Surrogate-model predictions

Compound & Method & Interface separation energy [J m⁻²] \\
\hline
orthorhombic SrGd$_2$O$_4$(100)/trigonal CaZn$_2$P$_2$(0001) & ML-r²SCAN+rVV10 & 0.7 \\